Values estimated by a neural network for possibly hypothetical materials (not simulated directly).

Hf5ZrIn6 [Cmmm] by ML-HSE06 hybrid DFT → estimated energy band gap 0.00 eV
NaCuSi10S21 [P2/c] by ML-HSE06 hybrid DFT → estimated energy band gap 3.08 eV
barium cuprate [Cmcm] by ML-HSE06 hybrid DFT → estimated energy band gap 3.06 eV
SrRhAsF [P4/nmm] by ML-HSE06 hybrid DFT → estimated energy band gap 0.00 eV
Ag3PtBr6F2 [C2/m] by ML-HSE06 hybrid DFT → estimated energy band gap 0.00 eV
Ag2HgSiSeS3 [Cm] by ML-G0W0 with spin-orbit coupling → estimated energy band gap 1.41 eV
MnIn2O4 [Fd-3m] by ML-HSEsol → estimated energy band gap 2.27 eV
Rb6MoN4 [P21/c] by ML-HSE06 hybrid DFT → estimated energy band gap 1.96 eV
Zr2Pt2AlSb [I-42d] by ML-HSE06 hybrid DFT → estimated energy band gap 1.45 eV
Sr2AgP [P1] by ML-DD-r2SCANH → estimated energy band gap 0.69 eV
Rb2PtO2 [I4/mmm] by ML-DD-RSH-CAM with spin-orbit coupling → estimated energy band gap 4.85 eV
Sb16Mn2Zr10O49 [P1] by ML-HSE06 hybrid DFT → estimated energy band gap 2.63 eV
Al9TcGe2F3 [Cmmm] by ML-HSE06 hybrid DFT → estimated energy band gap 0.00 eV
KCaTaSeS3 [P-1] by ML-HSE06 hybrid DFT → estimated energy band gap 3.05 eV
BaSr2Cu3Pb3O12 [R-3] by ML-HSE06 hybrid DFT → estimated energy band gap 0.96 eV
Be2GaPN4 [I-42m] by ML-HSE06 hybrid DFT → estimated energy band gap 5.06 eV